In place of calculations or measurements, all entries below give a machine-learned model's estimate of what the named method would yield. Some random noise has been added.

The estimated DFT-r2SCAN film-substrate work of separation (including relaxation, with the impurity remaining on the surface where it is more stable) for Cu (001) bonded to B-terminated TiB2 (0001) with silicon impurities at 1.3e15 cm⁻² in between (remark: not checked against measurements) is 2.68 J/m².
We report the estimated r2SCAN+rVV10 separation energy per unit area (after relaxation, impurity kept on the side that minimizes the energy) for the Os (0001)/rutile-type GeO2 (110) stack with carbon impurities at 1.4e14 cm⁻² between the layers (remark: this method failed a lab check: a work of adhesion's change between two substrates) as about 1.48 J/m².
The estimated r2SCAN+rVV10 value of the relaxed adhesion energy (work per area to split the interface, minimized over which surface keeps the impurity) for Cr (110) deposited over an amount of phosphorus equivalent to 2/3 ML on TaN-terminated ε-TaN-type TaN (11-21) (remark: this method has passed no lab check, and failed one on pairs that react) is 1.8 J/m².
Turning to Rh (111) in contact with MgO (110) across an interface containing silicon impurities at 1.2e15 cm⁻² (remark: this method failed a lab check: a work of adhesion's change between two substrates), the estimated r2SCAN+rVV10 interfacial work of separation (both surfaces relaxed, impurity retained by the one that binds it more strongly) amounts to 2.26 J/m².
When Nb (110) deposited over 12.0 titanium atoms per square nanometre on B-terminated Ta2B (001) (remark: not checked against measurements) is treated with estimated DFT-r2SCAN, the separation energy per unit area (after relaxation, impurity kept on the side that minimizes the energy) is 3.7 J/m².
The relaxed work of adhesion that estimated r2SCAN+rVV10 assigns to Hf (0001) bonded to Pd2Si (11-21) with a sheet density of 2.8e14 aluminum atoms per cm² in between (remark: this method has passed no lab check, and failed one on pairs that react) is 3.8 J/m².
Next is Rh (111)/IrO2 (101) with an amount of oxygen equivalent to 0.40 ML between film and substrate (remark: this method has passed no lab check, and failed one on pairs that react), where estimated r2SCAN+rVV10 puts the film-substrate work of separation (including relaxation, with the impurity remaining on the surface where it is more stable) at 1.92 J/m².
Using estimated DFT-r2SCAN, we find that the relaxed interfacial work of separation for Ir (111) on Na2O (111) with 0.33 ML of phosphorus where the two meet (remark: not checked against measurements) is 0.46 J/m².
With estimated DFT-r2SCAN, the impurity-modified work of separation for Bi (0001) on La2O3 (0001) with an amount of hydrogen equivalent to 1.71 ML between them (remark: not checked against measurements) is about 0.2 J/m².
In estimated DFT-r2SCAN, the film-substrate work of separation (including relaxation, with the impurity remaining on the surface where it is more stable) associated with Cr (110)/LiTaO3 (10-10) with 1/2 ML of sulfur between film and substrate (remark: not checked against measurements) is about 0.15 J/m².
The estimated r2SCAN+rVV10 relaxed separation energy per unit area for Os (0001) in contact with NiGe (111) across an interface containing an amount of oxygen equivalent to 0.15 ML (remark: this method has passed no lab check, and failed one on pairs that react) is 3.1 J/m².
We consider the Ir (111)-on-Pd2Si (0001) interface carrying oxygen at 0.56 monolayer coverage (remark: this method has passed no lab check, and failed one on pairs that react), for which the estimated r2SCAN+rVV10 film-substrate work of separation (including relaxation, with the impurity remaining on the surface where it is more stable) is 1.8 J/m².
We report the estimated r2SCAN+rVV10 relaxed work of separation (cost per unit area of detaching the film, with the impurity on the more favourable face) for an interface holding fluorine at a coverage of 1.11 ML between Pd (001) and corundum-type Al2O3 (11-20) (remark: this method failed a lab check: a work of adhesion's change between two substrates) as 2.3 J/m².
Estimated DFT-r2SCAN interfacial work of separation for the Ru (0001)/ZrC (110) interface after the addition of hydrogen at an areal density of 10.4 nm^-2 (remark: not checked against measurements): 2.0 J/m².
